Properties predicted by machine learning for materials that may not exist (not simulated directly):

[ML-DFT-r2SCAN] Ti₂Au₅Mn (Pnc2): formation energy = -0.39 eV/atom
[ML-DFT-r2SCAN] Ba₃Ir₇B₂ (R-3m): shear modulus = 57 GPa
[ML-DFT-HSE06] MgBe2Te3 (Cmc21), interstitial Be (remark: further charges may be stable): transition level above valence band (+1/0) = 1.92 eV
[ML-DFT-r2SCAN] ScAl₃N₄ (Cm): mean lattice thermal conductivity with one isotope of each element at 300 K by the Boltzmann equation in r2SCAN = 88 W/(m K)
[an ML model of the study of adsorption in HSE06+D4 (starting from r2SCAN's structures)] GaAl₄P₅(112) surface (Imm2): adsorption energy of O by HSE06+D4 = 0.27 eV
[ML-r2SCAN+rVV10] Sr(111)/orthorhombic perovskite-structured YAlO₃(100) interface (remark: this method failed a lab check): work of separation = 1.09 J/m²
[ML-r2SCAN+rVV10 with HSE06 band edges] Ag₃PS₄(100) [Pmn2₁] on a BiVO₄(110) [C2/c] substrate: valence offset (film less substrate) = 1.05 eV
[ML-DFT-r2SCAN] ZrNi3 on H-terminated diamond(111): interface energy = 0.98 J/m²
[ML-r2SCAN+rVV10] Ce2Ga3Ag3Te9 (P1): static dielectric constant = 16.2
[ML-DFT-r2SCAN] Ca4TiSn3O12 (R-3): bulk modulus = 143 GPa
[ML-r2SCAN+rVV10 with HSE06 band edges] Ag₂SO₄(011) [Fddd] on a BaCu₂O₂(001) [I4₁/amd] substrate: valence offset (film less substrate) = -1.40 eV
[ML-r2SCAN+rVV10 with HSE06 band edges] Pd(111)/antifluorite-structured Li₂O(111) interface: electron barrier = 5.19 eV